Crystal	Symmetry	Case	Theory	Remark	Result
ZnIr$_{2}$Se$_{4}$	#227	for T = 300 K	ML-DFT-r2SCAN	-	isotopically pure lattice thermal conductivity 18.3 W/(m K)
C16H16O5Cd	P-1	F on O's site	ML-DFT-HSE06	further charges may be stable	transition level above valence band (+1/0) 2.64 eV
SrCu$_{2}$Nb$_{2}$O$_{8}$	#122	-	ML-DFT-r2SCAN	without LO-TO splitting	highest zone-center phonon frequency 851 cm⁻¹
Hf$_{5}$P$_{2}$S$_{4}$ homobilayer	-	-	ML-r²SCAN+rVV10	this method failed a lab check	work of separation 0.386 J/m²
a-V–Ga–Ge–Se–S (22 at.% V, 12 at.% Ga, 8 at.% Ge, 36 at.% Se and 22 at.% S)	-	-	ML-DFT-HSE06	a learned potential made the glass	predicted gap without tail states 2.44 eV
Ca$_{16}$ScTi$_{3}$In$_{4}$N$_{8}$	#111	-	ML-DFT-r2SCAN	-	formation energy -0.99 eV per atom
1L-PbI$_{2}$/Cr(110)	-	-	ML-r²SCAN+rVV10 with HSE06 band edges	this method failed a lab check	electron barrier 1.04 eV
α-Na$_{2}$UO$_{4}$	-	(100) face, from the bulk band edges	ML-DFT-r2SCAN	-	ionization potential 5.76 eV